Calculated results with some random noise added

{"compound": "silicon-I", "system": "B–Ga complex (B_Si–Ga_Si)", "method": "approximate hybrid DFT (HSE06)", "E_bind (B_Si[1-] + Ga_Si[1-] -> (B_Si-Ga_Si)[2-], positive means attraction) [eV]": 0.09}